Estimates from a network trained on simulations for known or invented materials:

fluorite CaF2(111)/α-B6O(0001) interface
functional: ML-r2SCAN+rVV10
remark: this method failed a lab check
W_sep: 1.02 J m-2

bcc Na(100)/delafossite PtCoO2(01-12) interface
functional: ML-r2SCAN+rVV10
remark: this method failed a lab check
W_sep: 1.48 J m-2

C2/c Bi2Se3O10(110) on Pm-3m BaSnO3(100), fit 2
functional: ML-r2SCAN+rVV10
remark: this method failed a lab check
W_sep: 0.86 J m-2

tetragonal Ba4As2O(110)/SiO2(100) (P43212) interface
functional: ML-r2SCAN+rVV10
remark: this method failed a lab check
W_sep: 2.43 J m-2